Machine-learning estimates, not calculations

A15 Cr3Si(100) on top of trigonal Ni2In3(01-11) was studied in ML-estimated r2SCAN+rVV10, where its ideal work of separation (W_sep) equals 2.93 J m-2.

Within ML-estimated r2SCAN+rVV10, tetragonal FePt(001) on top of hexagonal Pr(0001) is found to have an ideal work of separation (W_sep) of 3.96 J m-2.

Pm-3m CsPbBr3(100) on P3121 BaZnO2(01-12) was studied in ML-estimated r2SCAN+rVV10, where its ideal work of separation (W_sep) equals 1.01 J m-2.

Within ML-estimated r2SCAN+rVV10, Pm-3m HfRu(100) on F-43m ThNiSn(100) (remark: this method failed a lab check: work of separation) is found to have an ideal work of separation (W_sep) of 3.29 J m-2.

hexagonal Ru(0001) on top of rhombohedral Ba3As2O8(0001) was studied in ML-estimated r2SCAN+rVV10 (remark: this method failed a lab check: work of separation), where its ideal work of separation (W_sep) equals 0.48 J m-2.

Within ML-estimated r2SCAN+rVV10, P63/mmc Zr(10-10) on Pm-3n Nb3Pt(110) is found to have an ideal work of separation (W_sep) of 4.34 J m-2.

Within ML-estimated r2SCAN+rVV10, Fd-3m YNi2(100) on I41md TaP(001) is found to have an ideal work of separation (W_sep) of 3.96 J m-2.

Cc Cu2SnS3(010) on I-42m Cu2ZnGeS4(110) was studied in ML-estimated r2SCAN+rVV10, where its ideal work of separation (W_sep) equals 0.91 J m-2.

Within ML-estimated r2SCAN+rVV10, hcp Os(0001) on top of δ-ZnCl2(110) (remark: this method failed a lab check: work of separation) is found to have an ideal work of separation (W_sep) of 0.83 J m-2.

Zr(0001)/OsO2(110) was studied in ML-estimated r2SCAN+rVV10 (remark: this method has passed no lab check, and failed one on pairs that react), where its separation work equals 5.51 J m-2.

Within ML-estimated r2SCAN+rVV10, orthorhombic TiSi(001) on top of hexagonal LiPd(0001) is found to have an ideal work of separation (W_sep) of 3.21 J m-2.

Within ML-estimated r2SCAN+rVV10, P42/mnm TiO2(101) on P21/c La2Si2O7(001) is found to have an ideal work of separation (W_sep) of 1.58 J m-2.